Note: every value here is a machine-learned estimate of the named method's result; none was calculated or measured. Some random noise has been added.

Using estimated r2SCAN, we find that the dopant segregation energy (positive if the dopant prefers the semiconductor interior to every interface site) for an interface between PtSn4 and Si(110) containing an extra S atom between lattice sites (remark: an idealized interface) is -1.7 eV.
Turning to Ge containing a substitutional Mo atom and Pt substituting for Ge as nearest neighbours, the estimated HSE06 pair binding energy (neutral charge states, negative if unbound) amounts to about 0.6 eV.
Our estimated r2SCAN estimate of the segregation energy (best interface site versus semiconductor bulk, negative values favour pile-up) for Ge at a site normally held by Si placed at the TiB-on-Si(110) interface (remark: an idealized interface) is about 0.2 eV.
The value we adopt for the estimated r2SCAN relaxed work of adhesion of Mo(110) deposited over 13.9 P atoms per square nanometre on Y2O3(110) (bixbyite structure) (remark: not checked against measurements) is 0.5 J/m².
